a Cu3Sn (100)/ThCl4 (101) junction was studied in ML-r²SCAN+rVV10 (remark: this method failed a lab check), where its work of separation equals 0.30 J/m².
Within ML-r²SCAN+rVV10 with HSE06 band edges, a Ge atom occupying a P lattice site in SrPTe3 in P2_1/c (at the chemical potential limit most favorable to the defect) (remark: further charges may be stable) is found to have a formation energy with Fermi level in mid gap of 0.22 eV.
Within ML-r²SCAN, a MgSrSi(101) slab in Pnma (from the bulk band edges) is found to have an ionization potential of 2.45 eV.
the GaAs/CdxMg1−xS (x = 0.8125) interface, (001) orientation, at the in-plane lattice constant of InP was studied in ML-HSE06 with spin–orbit coupling (remark: this method failed a lab check), where its hole barrier from the first layer into the second equals 1.65 eV.
the ScH2/Si (111) metal-semiconductor junction was studied in ML-r²SCAN with HSE06 band edges (remark: this method failed a lab check), where its electron barrier equals 0.23 eV.
Li(110) on ZrO2(001) (baddeleyite structure) was studied in ML-r²SCAN+rVV10 (remark: this method failed a lab check), where its work of separation equals 1.56 J/m².
Cs4NbGe2RuPb3 in Imm2 was studied in ML-r²SCAN, where its static permittivity equals 14.1.
B5H14N4O15 in R-3 was studied in ML-r²SCAN+rVV10, where its mean electron mass equals 18.6 electron masses.